Surrogate-model predictions

[surrogate HSE06] LiTaO3, Ga in interstitial configuration in the +1 charge state, rhombohedral: migration barrier = 0.94 eV
[ML-HSE06] SnO, W_int(+6), tetragonal: hopping barrier for long-range diffusion = 1.65 eV
[ML-estimated HSE06] GaAs, Hf in interstitial configuration with charge +2, zinc-blende: long-range migration barrier = 1.68 eV
[ML-HSE06] ZnS in F-43m, Pd migration by the interstitial mechanism, zinc-blende, charge +2: kinetic barrier to long-range diffusion = 0.84 eV
[ML-predicted HSE06] ZrSiO4 in I41/amd, migration of interstitial Pt, zircon-type, charge +2: migration barrier = 1.18 eV
[ML-r2SCAN] SiGe in F-43m, interstitial Cr atoms with charge 0, ordered zinc-blende: migration barrier = 0.78 eV
[ML-predicted r2SCAN] diamond, 0 state of the interstitial Ag atom: activation energy for migration = 1.78 eV
[surrogate HSE06] θ-Al2O3, substitutional K on the Al sublattice diffusing with a Al vacancy carrying total charge -5: migration barrier = 2.88 eV
[ML-predicted r2SCAN] Si, W atom at an interstitial site in charge state +1, diamond-cubic: migration barrier = 1.78 eV
[estimated r2SCAN] crystalline InGaZnO4, with Ga and Zn ordered in rows, Ca interstitial, q = +2: diffusion barrier = 1.1 eV
[surrogate r2SCAN] SiC in F-43m, Cd interstitial carrying total charge +2, 3C: migration barrier = 1.94 eV
[ML-r2SCAN] ZrO2, interstitial Lu in the +3 charge state, monoclinic: long-range migration barrier = 2.14 eV